Predictions of a model fitted to DFT for possibly hypothetical materials:

Compound & Symmetry & Functional & λ at the reflectance dip [nm] \\
\hline
YZn4In4 & I4/mmm, tetragonal & ML-r2SCAN & 564 \\
Sc2IrZn3 & R-3m, rhombohedral & ML-r2SCAN & 505 \\
Ta5Co6Sb & Immm, orthorhombic & ML-r2SCAN & 570 \\
UAsSe & P4/nmm, tetragonal & ML-r2SCAN+rVV10 & 508 \\
ZrNbGa4 & Cmmm, orthorhombic & ML-r2SCAN & 573 \\
Mg6Ga19Ni7Au7 & P4/mmm & ML-r2SCAN & 508 \\
PtRhAuGa & F-43m, cubic & ML-r2SCAN & 524 \\
MnCoNi2W2 & Fm-3m, cubic & ML-r2SCAN & 514 \\
Ca3CuSiAs2Pt9 & R3m, rhombohedral & ML-r2SCAN & 589 \\
Sc6AgB3AuO5 & P4/nmm & ML-r2SCAN & 573 \\
SrAlPdBi2 & P21/m, monoclinic & ML-r2SCAN & 593 \\
Y4Ni3Sn6Pt & Cmcm & ML-r2SCAN & 450 \\
Sc4Ti2MnPd4 & C2, monoclinic & ML-r2SCAN & 425 \\
LaRu2B6 & Immm & ML-r2SCAN & 461 \\
Mg3NiIn2 & P-3m1, trigonal & ML-r2SCAN & 581 \\
Sr2Nb3Sn3Bi12 & P4/mmm, tetragonal & ML-r2SCAN+rVV10 & 502 \\
Ta3FeCu2 & P4/mmm, tetragonal & ML-r2SCAN & 456 \\
Zr14Ta7Al2Ga7Ni3 & C2/m & ML-r2SCAN & 489 \\
Mg4Ru3Ag & R-3m, rhombohedral & ML-r2SCAN & 488 \\
Si2PdN & R3m, rhombohedral & ML-r2SCAN & 465 \\
Ca2Au3Co & Fmmm, orthorhombic & ML-r2SCAN & 605 \\
YPt4Bi12 & Im-3 & ML-r2SCAN+rVV10 & 474 \\
Mg4IrPtSn2 & P-6m2 & ML-r2SCAN & 498 \\
Ba2CuZn4In3 & P-4m2 & ML-r2SCAN & 483 \\